Surrogate-model predictions

β-Ga2O3, 1NN complex of the C_i defect with an interstitial Ni atom by ML-HSE06 -> binding energy of the neutral pair 0.74 eV
diamond-cubic Ge, vanadium on a lattice site neighboring an interstitial F atom by ML-HSE06 hybrid DFT -> binding energy (positive if they attract) (vanadium_Ge(+1) + F_i(-1) → vanadium_Ge–F_i(0)) 0.84 eV
Nb, vacancy-mediated Ga_Nb (V_Nb partner), bcc by surrogate r2SCAN -> rate-limiting migration barrier 0.99 eV
zinc-blende InP, nearest-neighbour pair of one Ti atom in place of a host In atom and a single Zn atom replacing In by estimated HSE06 (remark: shallow levels aren't counted) -> 0/-1 thermodynamic level (from VBM) 1.32 eV